Properties predicted by machine learning for materials that may not exist (not first-principles results):

Crystal & Theory & Remark & Gate electrode EWF [eV] \\
\hline
crystalline NbTaN₂ on an a-ZrO₂ substrate & ML-r²SCAN & a learned potential made the glass; this method failed a lab check & 3.89 \\
Ru₃Hf on an a-Al₂O₃ substrate, with 4.5 interfacial O atoms per nm² & ML-r²SCAN & a learned potential made the glass; this method failed a lab check & 4.64 \\
Ru3Nb on amorphous ZrO2 & ML-r²SCAN & a learned potential made the glass; this method failed a lab check & 4.29 \\
crystalline W3Au on amorphous Al2O3 with 7 O/nm² between them & ML-r²SCAN & a learned potential made the glass; this method failed a lab check & 5.20 \\
crystalline HfMoC₂ on an a-HfO₂ substrate & ML-r²SCAN & a learned potential made the glass; this method failed a lab check & 4.15 \\
crystalline HfRe on an a-Al₂O₃ substrate, with 7 interfacial O atoms per nm² & ML-r²SCAN & a learned potential made the glass; this method failed a lab check & 3.86 \\
Ni₃Ru on an a-ZrO₂ substrate, with 7 interfacial O atoms per nm² & ML-r²SCAN & a learned potential made the glass; this method failed a lab check & 5.33 \\
Y₃Co on an a-SiO₂ substrate & ML-r²SCAN & a learned potential made the glass; this method failed a lab check & 3.15 \\
crystalline Tc₃PtN₄ on an a-HfO₂ substrate & ML-r²SCAN & a learned potential made the glass; this method failed a lab check & 4.43 \\
Pd₃V on an a-SiO₂ substrate & ML-r²SCAN & a learned potential made the glass; this method failed a lab check & 4.50 \\
Au₃Ti on an a-SiO₂ substrate & ML-r²SCAN & a learned potential made the glass; this method failed a lab check & 4.33 \\
largely disordered Au₃Lu on an a-HfO₂ substrate & ML-r²SCAN & a learned potential made the glass; this method failed a lab check & 3.92 \\
Ru₃Pt on an a-HfSiO₄ substrate & ML-r²SCAN & a learned potential made the glass; this method failed a lab check & 4.87 \\
Sc3Pt on amorphous ZrO2 & ML-r²SCAN & a learned potential made the glass; this method failed a lab check & 3.58 \\
Ru₃Pt on an a-ZrO₂ substrate, with 7 interfacial O atoms per nm² & ML-r²SCAN & a learned potential made the glass; this method failed a lab check & 5.71 \\
ZrTc on an a-Al₂O₃ substrate & ML-r²SCAN & a learned potential made the glass; this method failed a lab check & 3.73 \\
crystalline AlWC₂ on an a-ZrO₂ substrate & ML-r²SCAN & a learned potential made the glass; this method failed a lab check & 4.28 \\
V₃Ta on an a-ZrO₂ substrate & ML-r²SCAN & a learned potential made the glass; this method failed a lab check & 3.91 \\
largely disordered AlCu on amorphous Al2O3 with 7 O/nm² between them & ML-r²SCAN & a learned potential made the glass; this method failed a lab check & 3.99 \\
crystalline V₃MoN₄ on an a-Al₂O₃ substrate & ML-r²SCAN & a learned potential made the glass; this method failed a lab check & 3.81 \\
crystalline YMo on amorphous Al2O3 with 7 O/nm² between them & ML-r²SCAN & a learned potential made the glass; this method failed a lab check & 3.10 \\
Be3W on amorphous ZrO2 & ML-r²SCAN & a learned potential made the glass; this method failed a lab check & 3.82 \\
crystalline Re on an a-HfSiO₄ substrate & ML-r²SCAN & a learned potential made the glass; this method failed a lab check & 4.65 \\
crystalline Nb₃MoC₄ on an a-Al₂O₃ substrate & ML-r²SCAN & a learned potential made the glass; this method failed a lab check & 4.10 \\
crystalline AuNb on amorphous HfO2 & ML-r²SCAN & a learned potential made the glass; this method failed a lab check & 4.05 \\
MoZn on an a-HfO₂ substrate & ML-r²SCAN & a learned potential made the glass; this method failed a lab check & 3.84 \\
largely disordered Al₃Ni on an a-ZrO₂ substrate & ML-r²SCAN & a learned potential made the glass; this method failed a lab check & 3.59 \\
largely disordered CaGa on an a-HfO₂ substrate & ML-r²SCAN & a learned potential made the glass; this method failed a lab check & 3.30 \\
HfTl on amorphous HfO2 & ML-r²SCAN & a learned potential made the glass; this method failed a lab check & 3.60 \\
PdPb on an a-SiO₂ substrate & ML-r²SCAN & a learned potential made the glass; this method failed a lab check & 3.94 \\
crystalline V3WN4 on amorphous Al2O3 & ML-r²SCAN & a learned potential made the glass; this method failed a lab check & 3.74 \\
MgHf on an a-SiO₂ substrate & ML-r²SCAN & a learned potential made the glass; this method failed a lab check & 3.35 \\